Machine-learning estimates, not calculations

film of BaAg2(011) [Imma] on NbN(100) [Fm-3m] by surrogate r²SCAN+rVV10 -> separation work 1.1 J/m²
film of Cu(111) [Fm-3m] on LaMg3(100) [Fm-3m] by surrogate r²SCAN+rVV10 -> separation work 2.3 J/m²
P4/mbm RbAlF4(100) on 4H SiC(0001)A by surrogate r²SCAN+rVV10 -> separation work 1.4 J/m²
film of Al(111) [Fm-3m] on BaMoO4(101) [I41/a] by surrogate r²SCAN+rVV10 (remark: this method failed a lab check: work of separation) -> separation work 0.6 J/m²